Estimated by a model fitted to DFT

bixbyite diindium trioxide, Sc-Zn pair (ScIn–ZnIn) | ML-predicted HSE | binding energy (positive if they attract) (Sc_In(0) + Zn_In(-1) → Sc_In–Zn_In(-1)) 0.06 eV
4H-SiC (P63mc), Bi on C's site next to Ti on Si's site | ML-estimated HSE | binding energy (positive if they attract) (between neutral defects) 1.1 eV
HfZrO4 (Pc), B on Zr's site next to La on Zr's site, an ordered alloy | ML-predicted HSE (remark: shallow levels aren't counted) | transition level above valence band (0/-2) 1.46 eV
zinc-blende gallium monoarsenide (F4̄3m), Mn-Sn pair (MnGa–SnGa) | ML-HSE | binding energy (positive if they attract) (Mn_Ga(0) + Sn_Ga(+1) → Mn_Ga–Sn_Ga(+1)) 0.1 eV
2H-moly disulfide, Be-Co pair (Beᵢ–Coᵢ) | surrogate HSE (remark: shallow levels aren't counted) | transition level above valence band (+3/+2) 0.39 eV
alpha-aluminum(III) oxide (R3̄c), pair made of a native O interstitial and a vanadium interstitial | ML-predicted HSE | binding energy (positive if they attract) (Fermi level at the valence band's top) -0.73 eV
m-hafnium(IV) oxide, C-W pair (CHf–WHf) | estimated HSE | binding energy (positive if they attract) (between neutral defects) 0.55 eV
zinc-blende AlAs (F-43m), vacancy of Al next to interstitial O | estimated HSE (remark: shallow levels aren't counted) | transition level above valence band (0/-1) 0.71 eV
monoclinic zirconium(IV) oxide (P2₁/c), Be-Y pair (BeZr–YZr) | estimated HSE | binding energy (positive if they attract) (between neutral defects) 1.47 eV
cubic Sc2O3 (Ia-3), Al on Sc's site next to a vacancy of O | ML-HSE | binding energy (positive if they attract) (Al_Sc(0) + v_O(-1) → Al_Sc–v_O(-1)) 0.12 eV
hexagonal germanium(IV) oxide, N-Sn pair (NO–SnGe) | surrogate HSE (remark: shallow levels aren't counted) | transition level above valence band (+2/+1) 1.41 eV
zinc-blende ZnSe, Ge-Nb pair (GeZn–NbZn) | estimated HSE | binding energy (positive if they attract) (Ge_Zn(0) + Nb_Zn(-1) → Ge_Zn–Nb_Zn(-1)) 0.27 eV